According to ML-r²SCAN+rVV10, melt-quenched amorphous 69.1TiO2–24.5GeO2–6.4Nb2O5 (mol%) (remark: a learned potential made the glass) has a mass density of 4.0 g/cm3.

According to ML-r2SCAN meta-GGA, Ba2CaRhO6 (space group Fm-3m, No. 225) has an estimated band gap of 0.3 eV.